Surrogate-model predictions

Task: estimate the ML-predicted r2SCAN+rVV10 result for Fd-3m Ge(110) on F-43m BeTe(110).
Answer: work of separation per unit area 1.59 J m-2